Estimated by a model fitted to DFT

Formula & Method & Remark & Work of separation [J/m²] \\
\hline
CoGe$_{2}$(110) grown on Ge(110) & ML-predicted r2SCAN+rVV10 & this method failed a lab check: work of separation & 2.14 \\
V$_{3}$B$_{2}$(100) grown on MoGe$_{2}$(001) & ML-predicted r2SCAN+rVV10 & - & 4.58 \\
I4/mmm Bi2O2Se(103) on R-3m Bi2Te2S(0001) & ML-predicted r2SCAN+rVV10 & - & 0.37 \\
HfB$_{2}$(0001) grown on ZnO(11$\bar{2}$0) & ML-predicted r2SCAN+rVV10 & this method failed a lab check: work of separation & 3.59 \\
P-3m1 Sc2C(0001) on P63/mmc Dy(10-10) & ML-predicted r2SCAN+rVV10 & - & 1.97 \\
I4/mmm Rb2HgO2(001) on R-3m RbDyO2(0001) & ML-predicted r2SCAN+rVV10 & - & 0.42 \\
Cu$_{2}$ZnSnSe$_{4}$(001) grown on AgCuS(010) & ML-predicted r2SCAN+rVV10 & - & 0.72 \\
Co$_{2}$FeGa(100) grown on NdCd(110) & ML-predicted r2SCAN+rVV10 & - & 3.01 \\